ML-r2SCAN with HSE06 band edges predicts that ZrRuSi on N-terminated diamond(001) (remark: this method failed a lab check) has an n-type Schottky barrier height of 3.52 eV.
ML-r2SCAN with HSE06 band edges predicts that V3Rh on SiGe(110) (remark: this method failed a lab check) has an n-type Schottky barrier height of 0.70 eV.